CaCu2P2 (P4/nmm) was studied in ML-r2SCAN, quasi-harmonic to first order, where its mean linear thermal expansion coefficient at 300 K from r2SCAN equals 17.5 10⁻⁶/K.